ML-r²SCAN predicts that amorphous Al0.81Si0.19OxNy (N/(N+O) = 0.24) (remark: a learned potential made the glass) has an estimated E_gap (incl. tail states) of 3.33 eV. ML-r²SCAN predicts that amorphous Al39Sb33Y28 oxide (remark: a learned potential made the glass) has an estimated E_gap (incl. tail states) of 3.39 eV. ML-HSE06 predicts that amorphous Si78Sr13Sc9 oxynitride with 10% N (remark: a learned potential made the glass) has an estimated E_gap (incl. tail states) of 4.85 eV. ML-HSE06 gives amorphous As13Te87 (remark: a learned potential made the glass) an estimated E_g excluding tail states of 1.13 eV.